# Neural-network predictions for possibly hypothetical materials

At the ML-r2SCAN meta-GGA level, 65.8SiO2–24.2Y2O3–10.1Al2O3 glass (mol%) (remark: a learned potential made the glass) shows a formation energy of -3.3 eV per atom.